Machine-learning estimates, not calculations

With surrogate r²SCAN+rVV10, we obtain for pyrite-type PdAs₂(111) on hexagonal LaCu₂(0001) a work of separation of 3.12 J m⁻².
Calculations on tetragonal ZrS(001) on orthorhombic Co₂Si(100) with surrogate r²SCAN+rVV10 yield a work of separation of 2.97 J m⁻².
Calculations on hexagonal Hf(0001) on hexagonal Ti(0001) with surrogate r²SCAN+rVV10 yield a work of separation of 4.12 J m⁻².
Calculations on P63/mcm Hf5Si3(0001) on R-3m Bi2Te3(0001) with surrogate r²SCAN+rVV10 (remark: this method failed a lab check: work of separation) yield a work of separation of 2.27 J m⁻².
With surrogate r²SCAN+rVV10, we obtain for orthorhombic CrB(010) on trigonal Ce₂N₂Se(011̄1) (remark: this method failed a lab check: work of separation) a work of separation of 2.42 J m⁻².
With surrogate r²SCAN+rVV10, we obtain for cubic LaMg₂(111) on orthorhombic TiSi(001) a work of separation of 2.33 J m⁻².
With surrogate r²SCAN+rVV10, we obtain for Pm-3m KZnF3(110) on R-3m CdCN2(11-20) a work of separation of 0.8 J m⁻².
With surrogate r²SCAN+rVV10, we obtain for hexagonal TiB₂(101̄2) on cubic TiRu(100) a work of separation of 5.41 J m⁻².
With surrogate r²SCAN+rVV10, we obtain for PbFCl-type BaHCl(001) on TiO₂(110) (P4₂/mnm) a work of separation of 0.43 J m⁻².
Calculations on fcc Ag(100) on cubic LiZn(100) with surrogate r²SCAN+rVV10 yield a work of separation of 1.79 J m⁻².
With surrogate r²SCAN+rVV10, we obtain for monoclinic Cu₂GeS₃(010) on cubic Rb₂SnCl₆(110) a work of separation of 0.33 J m⁻².
With surrogate r²SCAN+rVV10, we obtain for orthorhombic Cr₃C₂(001) on rhombohedral Ba₃As₂O₈(011̄2) (remark: this method failed a lab check: work of separation) a work of separation of 0.96 J m⁻².